Rough figures, taken from calculations and perturbed at random.

The approximate DFT (r2SCAN) result for the binding energy (positive if they attract) (F_O(+1) + Mg_Hf(-2) → F_O–Mg_Hf(-1)) of a substitutional F impurity at the O site paired with a substitutional Mg impurity at the Hf site in monoclinic HfO2 (No. 14) is about 0.98 eV.
With exchange and correlation described by approximate hybrid DFT (HSE06), the metastable transition level above valence band (-1/-2) for a substitutional As impurity at the Si site paired with a Si vacancy defect in α-quartz SiO2 (No. 154) (remark: As_Si–v_Si(-1) has rearranged away from the named sites; the host may rearrange around As_Si–v_Si(-1)) is 5.54 eV.
The conduction offset (film less substrate) obtained with approximate r2SCAN+rVV10 with HSE06 band edges for a monoclinic SrSiO3 (10-1)/orthorhombic MgB4 (100) heterostructure is about -0.1 eV.
The approximate DFT (r2SCAN) value of the lowest energy found relative to the nearest pair (charge 0, 4.71 Å apart) for Be on Al's site next to O on As's site in zinc-blende AlAs (F-43m) is 0.79 eV.
With exchange and correlation described by approximate PBE0, the binding energy (positive if they attract) (F_O(+1) + Y_Hf(-1) → F_O–Y_Hf(0)) for a substitutional F impurity at the O site paired with a substitutional Y impurity at the Hf site in HfZrO4 (No. 7, an ordered alloy) is 0.7 eV.
Applied to As substituting for Ge in an amorphous Ti0.33(Si,Ge)0.67 contact film on Si0.5Ge0.5 (sample 3, site 5, 3 Ti and 2 Si neighbors), approximate r2SCAN (Ansatz, on VASP's structure) gives the segregation energy from the bulk as -1.2 eV.
The approximate hybrid DFT (HSE06) prediction for the metastable transition level below conduction band (0/-1) of a substitutional Sc impurity at the Hf site paired with a substitutional Sc impurity at the Hf site in baddeleyite-type HfO2 is about 4.4 eV.
Based on approximate DFT (r2SCAN), the unrelaxed work of separation for the Al2O3/crystalline RuV interface, interfacial oxygen 2 nm⁻² (remark: a learned potential made the glass) is estimated at about 2.14 J/m².
For reference, the approximate r2SCAN+rVV10 work of separation for tetragonal Ga2AsP (100) [zincblende (110)] on top of tetragonal Pb2ZrTiO6 (110) [perovskite (100)] is 0.8 J/m².
This section concerns the junction between SrHfO3 and NaTaO3, coherently strained to (001)-oriented BaTi0.75Ge0.25O3, whose hole barrier from the first layer into the second in approximate dielectric-dependent hybrid + SOC is -0.09 eV.
[approximate DFT (r2SCAN)] The energy relative to the main interface site (in place of P, in the interior of InP) for N replacing As or P at the interface of In0.5Ga0.5As grown on InP(001) (1.43×10¹⁴ per cm²) is 0.00 eV.
The upper bound on the migration barrier (in all three dimensions) for Pd_i diffusion in θ-Al2O3 (q=0), according to approximate DFT (r2SCAN), is about 2.69 eV.
The table lists the approximate hybrid DFT (HSE06) migration barrier (along [0 0 1]) for In_i diffusion in α-quartz GeO2 (q=+1) (remark: The lowest form's or the saddle's largest moves, in the smaller cell and then in HSE06, add up to over 0.8 Å, so HSE06's value is less sure) as 0.56 eV.
For a substitutional W impurity at the Hf site paired with a substitutional Y impurity at the Hf site in HfZrO4 (No. 7, an ordered alloy) (remark: some electrons of W_Hf–Y_Hf(-5) may be the host's own; W_Hf–Y_Hf(-5) may not be converged; some electrons of W_Hf(-6) may be the host's own; W_Hf(-6) may not be converged; the host may rearrange around W_Hf(-6)), the binding energy (positive if they attract) (Fermi level at the conduction band's bottom) at the approximate hybrid DFT (HSE06) level of theory is about -0.32 eV.
With approximate hybrid DFT (HSE06), the binding energy (positive if they attract) (Y_Al(0) + N_i(+1) → Y_Al–N_i(+1)) for a substitutional Y impurity at the Al site paired with interstitial N in wurtzite AlN (No. 186) is about 0.25 eV.
What does approximate HSE06 + SOC give for the hole barrier from the first layer into the second of the junction between GaAs0.875P0.125 and Ge, coherently strained to (110)-oriented Ge? about -0.72 eV.
For a H interstitial defect paired with interstitial N in wurtzite GaN (No. 186), we find the approximate hybrid DFT (HSE06) transition level below conduction band (+2/+1) to be 2.9 eV.
